Throughout this document, values are a machine-learned model's estimates of what the named functional would produce, not calculations or measurements. Some random noise has been added.

For a system consisting of the Nb(Sr)–La(Sr) complex in tetragonal TiSrO3, the ML-estimated hybrid DFT (HSE06) complex binding energy (neutral pair from neutral constituents, positive means attraction) is about -0.02 eV.
Estimated relaxed work of separation (impurity left on the energetically preferred surface) for Ag (001) deposited over a sheet density of 8.2e14 phosphorus atoms per cm² on W$_{2}$C (111) (remark: this method has passed no lab check, and failed one on pairs that react) (ML-estimated r²SCAN+rVV10): 1.40 J m⁻².
Checked the ML-estimated DFT (r2SCAN) energy of segregation (dopant at the optimal interface site minus dopant in the semiconductor) for a single hafnium interstitial in the interfacial region of Ca$_{5}$Si$_{3}$ (relaxed from COD 1525743)/Ge (100) (remark: an idealized interface) and got -2.7 eV.
Method: ML-estimated DFT (r2SCAN); property: bulk-to-interface transfer energy (dopant energy at the best interface site minus that in the semiconductor); structure: substitutional gallium on the Ge site located at the Ge (111)/Y$_{3}$Si$_{5}$ boundary (remark: an idealized interface); value: -0.2 eV.
The entry for Pt (111) on IrO$_{2}$ (110) with an amount of sulfur equivalent to 0.58 ML trapped beneath the film (remark: this method has passed no lab check, and failed one on pairs that react) records the ML-estimated r²SCAN+rVV10 separation energy per unit area (after relaxation, impurity kept on the side that minimizes the energy) as about 1.3 J m⁻².
[ML-estimated DFT (r2SCAN)] The segregation energy per atom (most stable interface position minus a position inside the semiconductor) for V$_{3}$Si on Si (110) with an extra tungsten atom between lattice sites at the interface (remark: an idealized interface) is -2.6 eV.
The predicted interfacial segregation energy for interstitial zinc at the plane of contact between Ti$_{5}$Sn$_{3}$ (relaxed from COD 1541129) and Si (100) (remark: an idealized interface), using ML-estimated DFT (r2SCAN), is -2.60 eV.
Within the ML-estimated r²SCAN+rVV10 approximation, the interfacial work of separation for TiN (001) on LiTaO$_{3}$ (11$\bar{2}$0) with hydrogen at a coverage of 1/2 ML between them (remark: this method failed a lab check: a work of adhesion's change between two substrates) takes the value 0.6 J m⁻².
With ML-estimated hybrid DFT (HSE06), the E_bind (neutral pair from neutral constituents, energy released on pairing) for the niobium-lithium pair (Nb_i–Li_i) in magnesium oxide is 1.5 eV.
